Approximate values from a learned model for materials that may not exist

We ran ML-DFT-r2SCAN on ordered AuGa0.5Al0.5 [P21/m] and found that its unscreened Drude plasma frequency ħω_p is 6.5 eV.
We ran ML-DFT-r2SCAN on FeCo2BeSi2 [Cmmm] and found that its unscreened Drude plasma frequency ħω_p is 4.0 eV.